Neither calculated nor measured, every value below is a machine-learned model's estimate of what the named method would find. Some random noise has been added.

Method: estimated r2SCAN; property: best-site segregation energy; structure: one N atom in place of a host Ge atom at the buried interface of amorphous Al2Si2O7-covered Ge(001) (remark: an idealized interface; a learned potential made the glass); value: about -0.91 eV.
For reference, the estimated r2SCAN interfacial segregation energy for the Zn_i defect at the boundary between SiGe(001) and a film of Ir2Si (Co2Si type) (remark: an idealized interface) is -1.9 eV.
What does estimated r2SCAN give for the bulk-to-interface segregation energy of an extra Hf atom between lattice sites in the interfacial region of TiGe2 (C54)/Si(111) (remark: an idealized interface)? -2.7 eV.
Estimated r2SCAN | a substitutional B atom at the Si(110) face beneath a layer of NiSi2 (remark: an idealized interface) | segregation energy per dopant atom | about -0.95 eV
Estimated r2SCAN predicts the interface segregation energy (lowest-energy interface site minus semiconductor bulk site) for one Bi atom in place of a host Si atom placed at the IrSi (MnP type)-on-Si(110) interface (remark: an idealized interface) to be about -0.84 eV.
According to estimated r2SCAN, the interface segregation energy (referenced to the dopant inside the semiconductor, negative if the best interface site attracts it) for B at a site normally held by Si sitting between the Nb3Rh film and the Si(110) surface (remark: an idealized interface) equals -1.4 eV.
Based on estimated r2SCAN, the segregation energy (dopant energy at the best interface site minus that inside the semiconductor) for Na at an interstitial site at the interface between ZrW2 (relaxed from COD 1540828) and Si(110) (remark: an idealized interface) is estimated at -2.2 eV.
In the case of one Co atom in an interstitial position in the interfacial region of VGe2/Ge(110) (remark: an idealized interface), the interface segregation energy (referenced to the dopant inside the semiconductor, negative if the best interface site attracts it) from estimated r2SCAN is -2.1 eV.
For an extra Ru atom between lattice sites at the Ti2In5/Si(111) interface (remark: an idealized interface), the interfacial segregation energy at the estimated r2SCAN level of theory is -1.9 eV.
Note on substitutional As on the Si site sitting between the PdGa5 (relaxed from COD 1522867) film and the Si(001) surface (remark: an idealized interface): segregation energy with estimated r2SCAN is about -0.6 eV.
Here the segregation energy for an interstitial Zr atom in the interfacial region of PtIn2/Si(001) (remark: an idealized interface) is given by estimated r2SCAN as about -2.28 eV.
For reference, the estimated r2SCAN segregation energy (energy change on moving the dopant from inside the semiconductor to its most stable interface site) for V3Ge on Si(111) with an interstitial Nb atom at the interface (remark: an idealized interface) is -3.8 eV.
Based on estimated r2SCAN, the energy of segregation (dopant at the optimal interface site minus dopant in the semiconductor) for Se on the Si sublattice at the interface that Si(110) forms with Ti2Pd (relaxed from COD 1522585) (remark: an idealized interface) is estimated at -2.5 eV.
